Estimated by a model fitted to DFT

At the estimated HSE06 level, Sc on Hf's site next to interstitial N in monoclinic HfO2 (space group P21/c) shows a binding energy E_b (energy cost of separating the pair) for neutral pair from neutral constituents of 2.57 eV.
At the ML-estimated HSE06 level, Be on Al's site next to N on O's site in alpha-Al2O3 (space group R-3c) shows a binding energy E_b (energy cost of separating the pair) for Be_Al⁻¹ + N_O⁰ -> (Be_Al-N_O)⁻¹ of 0.22 eV.
According to estimated HSE06, Te on N's site next to a vacancy of Al in wurtzite AlN (space group P63mc) has a binding energy E_b (energy cost of separating the pair) for Te_N⁺¹ + V_Al⁰ -> (Te_N-V_Al)⁺¹ of 4.94 eV.
According to estimated HSE06, a defect pair of a Co interstitial defect and Al on the Si site in 3C-SiC has a binding energy E_b (energy cost of separating the pair) for Al_Si⁻¹ + Coᵢ⁺² -> (Al_Si-Coᵢ)⁺¹ of 1.32 eV.
At the ML-estimated HSE06 level, a defect pair of In on the Zr site and F on the O site in m-ZrO₂ shows a binding energy E_b (energy cost of separating the pair) for F_O⁺¹ + In_Zr⁻¹ -> (F_O-In_Zr)⁰ of 0.48 eV.
According to ML-HSE06, a defect pair of P on the O site and N on the O site in ZrHfO₄ (space group Pc, no. 7) (ordered mixed crystal) has a binding energy E_b (energy cost of separating the pair) for N_O⁺³ + P_O⁺⁵ -> (N_O-P_O)⁺⁸ of 0.43 eV.
According to ML-predicted HSE06, a defect pair of a vanadium interstitial defect and a substitutional Ag impurity in Si has a binding energy E_b (energy cost of separating the pair) for E_F = E_v + E_g/2 of 1.63 eV.
According to ML-HSE06, a defect pair of an O self-interstitial and Ba on the Si site in alpha-quartz SiO₂ (space group P3₂21, no. 154) has a binding energy E_b (energy cost of separating the pair) for Ba_Si⁺¹ + Oᵢ⁰ -> (Ba_Si-Oᵢ)⁺¹ of 2.73 eV.
According to estimated HSE06, Hf on Ga's site next to In on Ga's site in wurtzite GaN (space group P63mc) has a binding energy E_b (energy cost of separating the pair) for n-type limit, E_F = E_c of 0.02 eV.